Estimates only: a machine-learned model predicted what each named method would give, and no value below is a calculation or measurement. Some random noise has been added.

Within the ML-estimated HSE06 approximation, the defect-defect binding energy for one Mn atom in place of a host Ge atom as a nearest neighbour of Sr occupying one Si site in SiGe, ordered as zinc blende (the real alloy is random) (remark: all defects neutral) takes the value about 1.68 eV.
Our ML-estimated r2SCAN estimate of the best-site segregation energy (interface minus semiconductor interior) for the C_i defect at the buried interface of VSi2-covered Ge(111) (remark: an idealized interface) is about -3.83 eV.
The ML-estimated HSE06 pair dissociation energy (energy needed to split the neutral pair into isolated neutral defects) for germanium containing a single H atom replacing Ge and a single Sb atom replacing Ge as nearest neighbours is 1.58 eV.
In ML-estimated r2SCAN, the segregation energy per atom (most stable interface position minus a position inside the semiconductor) associated with the As_Si substitutional defect at the Si(001) face beneath a layer of CuAl (remark: an idealized interface) is about -0.9 eV.
Property: association energy (energy released on pairing, with all species neutral); system: one Re atom in place of a host Ga atom immediately neighbouring interstitial Ag in wurtzite GaN; ML-estimated HSE06 value: 0.62 eV.
Based on ML-estimated r2SCAN, the segregation energy (minimum dopant energy over interface sites minus its energy within the semiconductor) for a single P atom replacing Ge where Ti5Si3 (Mn5Si3 type) meets Ge(001) (remark: an idealized interface) is estimated at -1.98 eV.
As for the Na_i defect and one W atom in an interstitial position on neighbouring sites in tetragonal SrTiO3, the binding energy (energy released when two neutral defects form a neutral pair) with ML-estimated HSE06 comes out at 0.9 eV.
Based on ML-estimated r2SCAN, the energy of segregation (dopant at the optimal interface site minus dopant in the semiconductor) for the Cr_i defect at the interface of SiGe(110) with an overlayer of Mo (remark: an idealized interface) is estimated at -3.0 eV.
Checked the ML-estimated r2SCAN work of separation after relaxation for a film of RuAl(110) on YAlO3(100) (orthorhombic perovskite structure) with 9.2 atoms/nm² of F at the interface (remark: not checked against measurements) and got 1.2 J/m².
In the ML-estimated HSE06 description of the nearest-neighbour configuration of the Au_i defect and an interstitial Ag atom in Si, the complex binding energy (sum of the two neutral formation energies minus that of the neutral pair) is 1.2 eV.
